The (101) surface of SrLaZn4 [Pmmm] was studied in ML-r2SCAN, where its vacuum work function equals 3.00 eV.
The (100) surface of tetragonal Mn3Pd12Ga [P4/mmm, No. 123] was studied in ML-r2SCAN, where its vacuum work function equals 4.61 eV.